A fitted model's guesses for known or invented materials

[ML-r²SCAN+rVV10] RuAsSe (Pc): m_h = 1.18 m₀
[ML-r²SCAN+rVV10] Ge7H11PO7 (P2_1, monoclinic): m_h = 4.0 m₀
[ML-r²SCAN+U] NaMg2VF8 (Cmmm, orthorhombic): m_h = 34 m₀
[ML-r2SCAN] V2Fe10HgO22 (P1, triclinic): m_h = 8.1 m₀